| formula | space group | method | remark | result |
|---|---|---|---|---|
| Rb2Se(111) (Fm-3m) on top of InP(100) (F-43m), fit 2 | - | ML-r²SCAN+rVV10 | this method failed a lab check | work of separation per unit area 0.5 J m⁻² |
| La2Sc2S3O3 | No. 62 | ML-r2SCAN | - | effective hole mass 1.0 mₑ |
| ScB12/diamond(001) contact | - | ML-r2SCAN | - | interface energy E_int 2.9 J m⁻² |
| ZrAgSi2 (113) | No. 129 | ML-r2SCAN | - | workfunction 4.3 eV |